Surrogate-model predictions

surrogate r²SCAN+rVV10 run on film of Nb(110) on WSi2(001) (remark: this method has passed no lab check, and failed one on pairs that react) finished: work of separation (WoS) = 4.42 J/m^2
surrogate r²SCAN+rVV10 run on F-43m BeS(110) on Pnma Sr3SiO(001) finished: work of interfacial separation = 0.7 J/m^2
surrogate r²SCAN+rVV10 run on film of bcc Li(111) on tetragonal SrHBr(001) (remark: this method failed a lab check: work of separation) finished: work of interfacial separation = 0.28 J/m^2
surrogate r²SCAN+rVV10 run on film of tetragonal MoO2(001) on orthorhombic CrB(111) finished: work of interfacial separation = 2.31 J/m^2
surrogate r²SCAN+rVV10 run on film of tetragonal Ti2N(210) on chalcopyrite CuInTe2(103) (remark: this method failed a lab check: work of separation) finished: work of interfacial separation = 2.45 J/m^2
surrogate r²SCAN+rVV10 run on I41/a CaWO4(001) on R-3c InF3(10-14) finished: work of interfacial separation = 1.22 J/m^2
surrogate r²SCAN+rVV10 run on P-6m2 NbN(10-10) on I4/mmm Y2BiO2(103) finished: work of interfacial separation = 1.37 J/m^2
surrogate r²SCAN+rVV10 run on film of CsCl-type NdHg(111) on tetragonal InPS4(100) (remark: this method failed a lab check: work of separation) finished: work of interfacial separation = 2.46 J/m^2